ML estimates for known or invented materials (not simulated directly).

ML-r2SCAN+rVV10 with HSE06 band edges gives the Pt(111)/Y₂SiO₅(1̄11) (X2 oxyorthosilicate type) interface an electron barrier of 3.90 eV.
ML-r2SCAN+rVV10 with HSE06 band edges predicts that the Ir(111)/YF₃(111) (β-YF3 type) interface has an electron barrier of 4.87 eV.
ML-r2SCAN+rVV10 with HSE06 band edges predicts that Pb(001) on BiOCl(001) (matlockite structure) has an electron barrier of -0.15 eV.
ML-r2SCAN+rVV10 with HSE06 band edges predicts that the Ga(010)/YF₃(001) (β-YF3 type) interface has an electron barrier of 4.17 eV.
ML-r2SCAN+rVV10 with HSE06 band edges gives the Co(0001)/LiGaO₂(010) (β-NaFeO2 type) interface an electron barrier of 1.53 eV.
ML-r2SCAN+rVV10 with HSE06 band edges gives the Sn(100)/AlPO₄(101̄2) (berlinite type) interface an electron barrier of 2.65 eV.
ML-r2SCAN+rVV10 with HSE06 band edges gives the AgMg(110)/YF₃(001) (β-YF3 type) interface an electron barrier of 3.01 eV.
ML-r2SCAN+rVV10 with HSE06 band edges gives Cu(111) on YF3(001) (β-YF3 structure) an electron barrier of 4.50 eV.
ML-r2SCAN+rVV10 with HSE06 band edges predicts that Sn(100) on CeO2(111) (fluorite structure) has an electron barrier of 0.82 eV.
ML-r2SCAN+rVV10 with HSE06 band edges gives TiAl(101) on Li2CO3(001) (zabuyelite structure) an electron barrier of 2.87 eV.
ML-r2SCAN+rVV10 with HSE06 band edges gives the Bi(0001)/CdF₂(111) (fluorite type) interface an electron barrier of 0.45 eV.
ML-r2SCAN+rVV10 with HSE06 band edges predicts that the Rh(001)/CaMoO₄(112) (scheelite type) interface has an electron barrier of 1.05 eV.
ML-r2SCAN+rVV10 with HSE06 band edges gives the TiAl(101)/La₂SiO₅(100) (X1 oxyorthosilicate type) interface an electron barrier of 1.84 eV.
ML-r2SCAN+rVV10 with HSE06 band edges predicts that Sb(0001) on MgWO4(010) (wolframite structure) has an electron barrier of 1.33 eV.
ML-r2SCAN+rVV10 with HSE06 band edges predicts that the Ni(001)/Ga₂O₃(010) (β-gallia structure) interface has an electron barrier of 1.12 eV.
ML-r2SCAN+rVV10 with HSE06 band edges predicts that the Cu(001)/TiO₂(110) (rutile structure) interface has an electron barrier of 0.46 eV.